Estimates, from a fitted model

# ML-estimated volume per atom [Å³]
cubic Ca2EuSbS6 (Fm-3m): 24.0
CuBi2I2O11: 13.74
trigonal K2Si2Pd2O7 (P-3): 15.22
LiAu6H2OF6: 14.15
titanium osmium germanide (TiOsGe3): 15.67
Pb2(HF2)(SbF6)F2: 13.99
Y2B5: 12.16
CoSe0.84Te0.16: 16.57
AgTi2(AsO4)3: 13.28
Pd2H6C4O4F: 10.57
Ca1.95Ba0.05Mn3O8: 11.57
SbIBr2F6: 21.4
terbium neodymium tungsten oxide (TbNdW2O8): 13.28
monoclinic Cu2Al2Ge4O13 (P21/m): 11.84
PbBr1.99Cl0.01: 30.2
YBaAsO: 24.2
MnSbO: 17.93
ZnTe0.75S1.25: 22.1
rubidium beryllium fluoride (RbBeF3): 16.19
K12Sb4Rh21: 22.0
CuH6Zr4PO4: 10.32
Ag3HfF7: 14.30
CsCdAsS4: 28.8
HReO3: 9.79